Estimates only: a machine-learned model predicted what each named method would give, and no value below is a calculation or measurement. Some random noise has been added.

Density functional theory with ML-r2SCAN puts the interfacial segregation energy (energy at the preferred interface site, taking the semiconductor interior as zero) for the Mn_i defect where Pb (fcc) meets Si(001) (remark: an idealized interface) at -0.96 eV.
For a substitutional Al atom at the plane of contact between Ca5Ge3 (relaxed from COD 1525750) and SiGe(110) (remark: an idealized interface), we find the ML-r2SCAN best-site segregation energy to be about -1.13 eV.
For a system consisting of the Co_i defect at the junction of TaGe2 (CrSi2 type) and Ge(111) (remark: an idealized interface), the ML-r2SCAN segregation energy per dopant atom is -2.77 eV.
For the Nb interstitial at the interface of Pt2Si (ThH2 type) on SiGe(001) (remark: an idealized interface), the ML-r2SCAN best-site segregation energy (interface minus semiconductor interior) is -0.6 eV.
As for As on the Si sublattice sitting between the Ni film and the Si(001) surface (remark: an idealized interface), the segregation energy per dopant atom with ML-r2SCAN comes out at -0.9 eV.
With the ML-r2SCAN functional, the segregation energy (minimum dopant energy over interface sites minus its energy within the semiconductor) for substitutional Be on the Ge site at the interface that Ge(110) forms with V3Ge (remark: an idealized interface) works out to -0.2 eV.
Applied to Er3Si5 (AlB2 type with ordered vacancies) on Si(110) with substitutional S at the interface (remark: an idealized interface), ML-r2SCAN gives the dopant segregation energy as -4.3 eV.
The ML-r2SCAN interfacial segregation energy for N at an interstitial site at the interface between ZrB12 (relaxed from COD 8100741) and Si(110) (remark: an idealized interface) is -2.21 eV.
Applied to substitutional Sn at the buried interface of Tm (hcp)-covered SiGe(001) (remark: an idealized interface), ML-r2SCAN gives the segregation energy (best interface site versus semiconductor bulk, negative values favour pile-up) as about -0.5 eV.
The dopant segregation energy (best interface site relative to the semiconductor interior, negative if the interface is preferred) that ML-r2SCAN assigns to P on a host lattice site at the Ta2AlC/Si(111) interface (remark: an idealized interface) is -1.26 eV.
The ML-r2SCAN value of the interfacial dopant segregation energy for Ga on a host lattice site at the interface of SiGe(001) with an overlayer of ZrSi2 (remark: an idealized interface) is -0.61 eV.
